{"formula": "amorphous Ge0.4As0.19Se0.41", "xc": "ML-r2SCAN with HSE06's shift", "remark": "a learned potential made the glass; this method failed a lab check", "predicted optical band gap (Tauc) [eV]": 0.88}
{"formula": "monoclinic Sr3Al2As4", "sg": "C2/c", "case": "chromium-for-aluminum substitution, in the growth that favours it most", "xc": "ML-r2SCAN+rVV10 with HSE06 band edges", "remark": "further charges may be stable", "ΔH_f (E_F = E_VBM + E_g/2) [eV]": 0.49}
{"formula": "TaSi2/GaN(10-10) stack", "xc": "ML-r2SCAN", "interfacial energy [J/m2]": 1.91}
{"formula": "Mg(0001)–1L-antimonene interface", "xc": "ML-r2SCAN+rVV10 with HSE06 band edges", "remark": "this method failed a lab check", "n-type Schottky barrier [eV]": 0.67}
{"formula": "interface of In0.6875Al0.125Ga0.1875P with InAsP (P fraction 0.3125) grown on InAs0.5P0.5(001)", "xc": "ML-HSE06 + SOC", "remark": "this method failed a lab check", "valence-band offset (In0.6875Al0.125Ga0.1875P minus InAs0.6875P0.3125) [eV]": -0.19}
{"formula": "orthorhombic BaZnF4 (barium zinc fluoride)", "sg": "Cmc21", "case": "sulfur-for-fluorine substitution", "xc": "ML-HSE06", "remark": "further charges may be stable", "transition level ε(-/0) measured from the VBM [eV]": 2.90}
{"formula": "NiTe2–1L-HfS2 interface", "xc": "ML-r2SCAN+rVV10", "work of separation without relaxation [J/m2]": 0.28}
{"formula": "rhombohedral CaSn2Br6", "sg": "R-3m", "xc": "ML-r2SCAN+rVV10", "predicted E_g [eV]": 2.43}
{"formula": "interface of InP with In0.875Al0.125As0.25P0.75 grown on In0.75Al0.25P(001)", "xc": "ML-HSE06 + SOC", "remark": "this method failed a lab check", "conduction-band offset (In0.875Al0.125As0.25P0.75 minus InP) [eV]": 0.06}
{"formula": "RbGdS2", "sg": "R-3m", "case": "(01-15) surface", "xc": "ML-r2SCAN", "ionisation energy [eV]": 4.59}
{"formula": "cubic ZrCu4Sn", "sg": "F-43m", "xc": "ML-r2SCAN", "plasma frequency [eV]": 2.75}
{"formula": "Sb3Zn/amorphous ZrO2 stack", "xc": "ML-r2SCAN", "remark": "a learned potential made the glass; this method failed a lab check", "WF_eff [eV]": 4.42}
{"formula": "amorphous Ta41Nb41Zr18 oxide", "xc": "ML-r2SCAN+rVV10", "remark": "a learned potential made the glass", "Young's modulus [GPa]": 84}
{"formula": "trigonal Y4Te2Cl3", "sg": "P-3m1", "xc": "ML-r2SCAN+rVV10", "predicted E_g [eV]": 0.00}
{"formula": "hexagonal Sr5P3", "sg": "P63/mcm", "xc": "ML-HSE06", "predicted E_g [eV]": 0.00}
{"formula": "amorphous Ge0.55Sb0.2Te0.09Se0.16", "xc": "ML-r2SCAN+rVV10", "remark": "a learned potential made the glass", "mass density (ρ) [g/cc]": 5.38}